# Learned estimates of DFT results for known or invented materials

iridium fluoride IrF3 (R-3c, No. 167), H(i) defect, in the growth that favours it most
functional: ML-r2SCAN with HSE06 band edges
remark: further charges may be stable
charge-state -1 formation energy (E_F at the VB maximum): 4.4 eV

Li3Bi2PuS6 (C2/m), Pu vacancy, in the growth that favours it most
functional: ML-r2SCAN+rVV10 with HSE06 band edges
remark: further charges may be stable
charge-state -1 formation energy (E_F at the VB maximum): 2.7 eV

barium titanium sulfide Ba2TiS4 (P21/m, No. 11), Nb(Ti) defect, in the growth that favours it most
functional: ML-r2SCAN+rVV10 with HSE06 band edges
remark: further charges may be stable
charge-state -1 formation energy (E_F at the VB maximum): 4.5 eV

GeC (P63mc, No. 186), C(Ge) defect, in the growth that favours it most
functional: ML-r2SCAN with HSE06 band edges
remark: further charges may be stable
charge-state -1 formation energy (E_F at the VB maximum): 6.2 eV